Estimates for ideal, clean interfaces

ML-predicted r2SCAN+rVV10 gives I4/mmm MoSi2(001) on P212121 Ag2GeO3(001) (remark: this method failed a lab check: work of separation) a W_sep of 2.54 J m-2. ML-predicted r2SCAN+rVV10 predicts that a film of TaNi3(001) on PtGe(101) has a W_sep of 3.63 J m-2.